README: all listed values are machine-learned estimates of what the stated method would give and should not be cited as calculations or measurements. Some random noise has been added.

In the estimated DFT (r2SCAN) description of the Al_Si substitutional defect at an interface site in the lanthanum monogermanide/silicon(001) stack (remark: an idealized interface), the segregation energy per atom (most stable interface position minus a position inside the semiconductor) is -1.2 eV.
Density functional theory with estimated DFT (r2SCAN) puts the dopant segregation energy (positive if the dopant prefers the semiconductor interior to every interface site) for a single Be atom replacing Si at an interface site in the a-In₀.₉P₀.₁O₁.₆/silicon(001) stack (remark: an idealized interface; a learned potential made the glass) at -2.5 eV.
[estimated DFT (r2SCAN)] The segregation energy (energy change on moving the dopant from inside the semiconductor to its most stable interface site) for a-Lu₂O₃ on germanium(001) with In on the Ge sublattice at the interface (remark: an idealized interface; a learned potential made the glass) is 0.02 eV.
As for the Pd₃Sn (relaxed from COD 9004160)/SiGe(001) interface with interstitial Na (remark: an idealized interface), the minimum segregation energy (interface minus semiconductor interior, at the most favourable site) with estimated DFT (r2SCAN) comes out at about -0.90 eV.
Evaluating the best-site segregation energy for the As-on-Ge substitution at the interface of germanium(001) with an overlayer of ruthenium (remark: an idealized interface) with estimated DFT (r2SCAN) gives about -1.1 eV.
Density functional theory with estimated DFT (r2SCAN) puts the segregation energy per dopant atom for one Cr atom in an interstitial position at the interface between palladium monosilicide and germanium(111) (remark: an idealized interface) at -2.17 eV.
According to estimated DFT (r2SCAN), the segregation energy (best interface site versus semiconductor bulk, negative values favour pile-up) for the Cl interstitial at an interface site in the yttrium (hcp)/silicon(110) stack (remark: an idealized interface) equals -3.9 eV.
As for the WNi₄ (relaxed from COD 1523560)/germanium(111) interface with substitutional B (remark: an idealized interface), the interfacial segregation energy (energy at the preferred interface site, taking the semiconductor interior as zero) with estimated DFT (r2SCAN) comes out at about -0.60 eV.
Checked the estimated DFT (r2SCAN) segregation energy (final minus initial energy as the dopant leaves the semiconductor interior for the best interface site) for an interface between zinc and germanium(001) containing one Mn atom in an interstitial position (remark: an idealized interface) and got about -2.0 eV.
The value we adopt for the estimated DFT (r2SCAN) interfacial dopant segregation energy of Al on a host lattice site at the interface between a-TiZrO₄ and germanium(001) (remark: an idealized interface; a learned potential made the glass) is -1.5 eV.
Method: estimated DFT (r2SCAN); property: segregation energy (final minus initial energy as the dopant leaves the semiconductor interior for the best interface site); structure: substitutional S on the Si site at the plane of contact between LaOs₂ (relaxed from COD 1537874) and silicon(111) (remark: an idealized interface); value: -2.9 eV.
